Please note that all values here are machine-learned estimates of the indicated method's results, not actual calculations or measurements. Some random noise has been added.

At the surrogate HSE06 level, the complex binding energy (sum of the two neutral formation energies minus that of the neutral pair) for the nearest-neighbour pair of a single Ag interstitial and Sc at an interstitial site in silicon is 0.7 eV.
With surrogate HSE06, the neutral binding energy (referenced to the two isolated neutral defects, positive if pairing is favoured) for a defect pair in bulk 2H-WSe2 with the Na_i defect next to B occupying one W site is 1.2 eV.
Our surrogate r2SCAN estimate of the energy of segregation (dopant at the optimal interface site minus dopant in the semiconductor) for a single Si atom replacing Ge at the interface of Ag on Ge(111) (remark: an idealized interface) is 0.1 eV.
The neutral-interstitial binding energy for Ta at an interstitial site bound to a complex of one vacancy and one Se on adjoining lattice sites in silicon, according to surrogate HSE06, is 3.6 eV.
The surrogate HSE06 functional places the neutral-state binding energy for the nearest-neighbour configuration of the V_Ga defect and the Pt-on-Ga substitution in zinc-blende GaSb at 0.2 eV.
With surrogate HSE06, the binding energy (drop in energy from two distant neutral defects to one neutral pair) for substitutional Br on the Si site in the first coordination shell of interstitial Na in Si is 1.6 eV.
Going by surrogate r2SCAN, the interface segregation energy (referenced to the dopant inside the semiconductor, negative if the best interface site attracts it) for Al substituting for Si in the interfacial region of Pb/Si(001) (remark: an idealized interface) should be -0.8 eV.
System: Ni(001) on Y2SiO5(-111) (X2 oxyorthosilicate structure) with 3/4 ML of O where the two meet (remark: not checked against measurements); functional: surrogate r2SCAN; relaxed work of separation: 0.61 J/m².
For Hf at an interstitial site at the interface of SiGe(001) with an overlayer of amorphous Dy2O3 (remark: an idealized interface; a learned potential made the glass), the best-site segregation energy (interface minus semiconductor interior) at the surrogate r2SCAN level of theory is -6.5 eV.
